Predictions of a model fitted to DFT for possibly hypothetical materials:

| compound | symmetry | case | functional | remark | result |
|---|---|---|---|---|---|
| La3Ga2Au2 | Immm | Ga and Au on each other's sites, charge: 0 | ML-r2SCAN | - | close anti-site pair energy 0.1 eV |
| Al (001)/Sr-terminated SrZrO3 (101) (orthorhombic perovskite type) | - | - | ML-r2SCAN+rVV10 with HSE06 band edges | - | n-SBH 0.9 eV |
| Fe(110) on SiC(11−20) (4H structure) | - | - | ML-r2SCAN+rVV10 | this method failed a lab check | ideal work of separation 3.5 J/m^2 |
| Sr4H7N3O4Se | P21/c | - | ML-r2SCAN+rVV10 | - | E_form -1.5 eV per atom |
| Y2InO | Cmcm | O diffusion via vacancies, path: the easiest | ML-r2SCAN on a learned potential's paths | - | migration barrier 2.2 eV |
| ZnTi4N3 | P63/mmc | (10-12) surface | ML-LDA | - | E_surf 2.3 J/m^2 |
| K0.5Ag0.5TaO3–LaAl0.75Lu0.25O3 heterointerface grown on AgNbO3(001) | - | - | an ML model of a dielectric-dependent hybrid with spin–orbit coupling | this method failed a lab check | valence-band offset (first layer minus the second layer) 0.0 eV |
| K2Zn2Si8O19 | C2 | (001) surface plane, from the bulk band edges | ML-r2SCAN | - | ionization energy 6.9 eV |